Estimates, from a fitted model

Columns: ML-estimated lattice constant a [Å]; ML-estimated room-temperature thermal conductivity [W/m·K]; ML-estimated Debye temperature [kelvin]
barium titanium antimonide (Ba$_4$TiSb$_4$) (P$\bar{4}$3n): 11.72, 0.93, 172
LuPd2Sn2 (I4/mmm): 4.413, 22.1, 206
NaNi$_2$ intermetallic (Fd$\bar{3}$m): 6.69, 36.6, 356
Rb$_2$KSc$_{0.99}$Zn$_{0.01}$F$_6$ (Fm$\bar{3}$m): 8.99, 1.46, 298
lithium titanium nickel oxide (Li$_2$TiNiO$_4$) (Fm$\bar{3}$m): 4.529, 3.88, 653
Ba3CaNb2S9 (P-3m1): 6.95, 0.76, 273
yttrium osmium arsenide (YOs$_4$As$_{12}$) (Im$\bar{3}$): 8.36, 3.57, 359
niobium gallium telluride (NbGaTe$_4$) (P3$_1$21): 6.78, 1.30, 177
Sr$_2$MnO$_2$Cu$_{1.5}$Te$_{1.98}$Se$_{0.02}$ (I4/mmm): 4.167, 1.61, 212
cesium zinc arsenide (CsZnAs) (P6$_3$/mmc): 4.313, 2.16, 211
LaNi2Cd20 (Fd-3m): 13.00, 24.1, 207
FeRbS$_2$O$_7$ (R$\bar{3}$m): 6.215, 2.39, 359
MgSb$_2$Te$_6$ (P$\bar{3}$1m): 5.584, 0.81, 166
HoGaF6 (R-3m): 6.37, 3.17, 330
tetragonal Ni4TbAs2 (P42/mnm): 7.52, 9.4, 364
YbMn$_2$Sn intermetallic (P6$_3$/mmc): 5.166, 2.82, 251
Cs3CO3F (R-3c): 9.59, 0.59, 163
strontium indium oxide (Sr$_3$In$_2$O$_6$) (I4/mmm): 4.086, 2.91, 344
Sr$_{0.81}$Cu$_2$CoPb$_{1.19}$S$_2$O$_2$ (I4/mmm): 4.021, 1.15, 235
Ir0.8Rh0.2In3 (P42/mnm): 7.77, 2.01, 236
La$_2$CN$_2$O$_2$ (P$\bar{3}$m1): 3.997, 4.42, 285
SiPbWO6 (P312): 6.240, 1.99, 332
lanthanum strontium osmium fluoride (La$_6$SrOsF$_{12}$) (R$\bar{3}$): 10.60, 1.34, 264
Cu$_{0.735}$Ga$_{0.71}$Ge$_{0.285}$S$_{1.8}$Te$_{0.2}$ (I$\bar{4}$2d): 5.854, 1.98, 317